Estimated by a model fitted to DFT

| crystal | functional | remark | result |
|---|---|---|---|
| P6_3/mmc Tm (0001) deposited on R-3m RbNdSe2 (10-14) | ML-predicted r2SCAN+rVV10 | this method failed a lab check: work of separation | interface separation energy 1.29 J/m^2 |
| Pm-3m NdHg (111) deposited on Pnma IrSi (010) | ML-predicted r2SCAN+rVV10 | - | interface separation energy 3.03 J/m^2 |
| P6_3/mmc Cr2AlC (0001) deposited on Pnma SrIn2O4 (100) | ML-predicted r2SCAN+rVV10 | this method failed a lab check: work of separation | interface separation energy 3.46 J/m^2 |
| Fm-3m Cu(100) on F-43m GaN(110) | ML-predicted r2SCAN+rVV10 | this method failed a lab check: work of separation | interface separation energy 1.93 J/m^2 |
| Pnma La2TiO5 (100) deposited on F-43m YPtSb (110) | ML-predicted r2SCAN+rVV10 | - | interface separation energy 1.27 J/m^2 |
| Fd-3m PrPt2 (110) deposited on Pm-3m Cu3Au (100) | ML-predicted r2SCAN+rVV10 | - | interface separation energy 3.08 J/m^2 |
| P6/mmm AlB2 (10-11) deposited on Pnma YAlO3 (100) | ML-predicted r2SCAN+rVV10 | this method failed a lab check: work of separation | interface separation energy 1.37 J/m^2 |
| P-62m Pd2Si (0001) deposited on Fm-3m SrF2 (111) | ML-predicted r2SCAN+rVV10 | this method failed a lab check: work of separation | interface separation energy 0.48 J/m^2 |
| Cmcm NiB (010) deposited on Pnma LaYO3 (001) | ML-predicted r2SCAN+rVV10 | this method failed a lab check: work of separation | interface separation energy 1.37 J/m^2 |
| Fd-3m Pd13Te3 (111) deposited on Fm-3m Mg2Ge (111) | ML-predicted r2SCAN+rVV10 | this method failed a lab check: work of separation | interface separation energy 2.8 J/m^2 |
| P6/mmm TaB2(10-12) on P-3m1 TiSe2(0001) | ML-predicted r2SCAN+rVV10 | - | interface separation energy 1.52 J/m^2 |
| CuZn (110) on top of Si-terminated Ti3SiC2 (0001) | ML-predicted r2SCAN+rVV10 | this method has passed no lab check, and failed one on pairs that react | work of interfacial separation per unit area 2.69 J/m^2 |